Estimates for ideal, clean interfaces

| Crystal | Functional | Ideal work of separation [J m-2] |
|---|---|---|
| rhombohedral Ba₃V₂O₈ (0001)/SiO₂ (101) [I4̄2d] interface | ML-r2SCAN+rVV10 | 0.58 |